{"formula": "CaMnF4", "sg": "P21, monoclinic", "xc": "ML-r2SCAN+U", "hole mass (along c) [m_e]": 15}
{"formula": "YTaO4", "sg": "I41/amd, tetragonal", "xc": "ML-r²SCAN", "hole mass (along c) [m_e]": 3}
{"formula": "KNaPbF6", "sg": "P-31c", "xc": "ML-r²SCAN", "hole mass (along c) [m_e]": 26}
{"formula": "Zn(HF2)2", "sg": "Fddd, orthorhombic", "xc": "ML-r²SCAN", "hole mass (along c) [m_e]": 6}
{"formula": "Ag2GaFeF8", "sg": "Cmmm, orthorhombic", "xc": "ML-r2SCAN+U", "hole mass (along c) [m_e]": 6}
{"formula": "AgCd2BiSe4", "sg": "I-4, tetragonal", "xc": "ML-r2SCAN+rVV10", "hole mass (along c) [m_e]": 1.2}
{"formula": "GaSbTe3", "sg": "Pbam, orthorhombic", "xc": "ML-r2SCAN+rVV10", "hole mass (along c) [m_e]": 0.8}
{"formula": "CuCrF6", "sg": "R-3", "xc": "ML-r²SCAN", "hole mass (along c) [m_e]": 4}
{"formula": "Tl3NaSn2Cl8", "sg": "P-3m1, trigonal", "xc": "ML-r2SCAN+U+rVV10", "hole mass (along c) [m_e]": 5}
{"formula": "NaGdHf2O6", "sg": "Pmn21, orthorhombic", "xc": "ML-r²SCAN", "hole mass (along c) [m_e]": 3}
{"formula": "Rb4Na3SnF9", "sg": "P21, monoclinic", "xc": "ML-r²SCAN", "hole mass (along c) [m_e]": 6}
{"formula": "GaSiO2N", "sg": "Cmcm, orthorhombic", "xc": "ML-r²SCAN", "hole mass (along c) [m_e]": 1.1}
{"formula": "Na2Mn(PO4)F", "sg": "P-1, triclinic", "xc": "ML-r2SCAN+U", "hole mass (along c) [m_e]": 10}
{"formula": "Ge3H2O4", "sg": "P41212, tetragonal", "xc": "ML-r2SCAN+rVV10", "hole mass (along c) [m_e]": 4}
{"formula": "C4Na6AgN3O5", "sg": "Pnma", "xc": "ML-r2SCAN+rVV10", "hole mass (along c) [m_e]": 8}
{"formula": "NaSrLaH6", "sg": "P3, trigonal", "xc": "ML-r²SCAN", "hole mass (along c) [m_e]": 1.6}